Predictions of a model fitted to DFT for materials that may not exist:

Within ML-r2SCAN+rVV10, the (10-1) surface of Zr2SeI2 in Cm is found to have a γ_surf of 0.28 J/m².